Compound	Space group	Theory	Remark	Result
MgCo2S4	P-1	ML-r2SCAN	-	vibrational free energy (298 K) 19 meV/atom
NiRh$_{3}$Zr$_{8}$	P4/mmm, #123	ML-r2SCAN	-	elastic constant (C33) 187 GPa
non-crystalline Sn$_{0.49}$Ga$_{0.28}$Si$_{0.23}$O$_{1.86}$	-	ML-r2SCAN+rVV10	a learned potential made the glass	mean bond length 1.941 Å
LuAuO2	P63/mmc	ML-r2SCAN+rVV10 shifted to the HSE06 gap	-	birefringence at long wavelengths 0.167
SrPF$_{7}$	P$\bar{1}$, #2	ML-r2SCAN	-	Young's modulus 37.3 GPa
W$_{2}$Pt$_{4}$Re$_{3}$Ga$_{2}$Ti	P4/mmm, #123	ML-r2SCAN	-	elastic constant (C44) 132.3 GPa
AgGaS$_{2}$O$_{8}$	P6$_{3}$, #173	ML-HSE06	-	predicted least direct gap 5.27 eV
Hg$_{3}$Fr$_{2}$Ge$_{2}$S$_{8}$	P$\bar{1}$, #2	ML-r2SCAN+rVV10	-	predicted least direct gap 2.32 eV